Surrogate-model predictions

R3m GeTe(11-20) on R-3m RbHoO2(10-14) by surrogate r2SCAN+rVV10 -> W_sep 0.5 J/m^2
Tm(10-11) deposited on CsBr(100) by surrogate r2SCAN+rVV10 (remark: this method failed a lab check: work of separation) -> W_sep 0.62 J/m^2
TiSi(110) deposited on LiTl(100) by surrogate r2SCAN+rVV10 -> W_sep 1.52 J/m^2
YCo5(0001) deposited on WS2(0001) by surrogate r2SCAN+rVV10 (remark: this method failed a lab check: work of separation) -> W_sep 1.51 J/m^2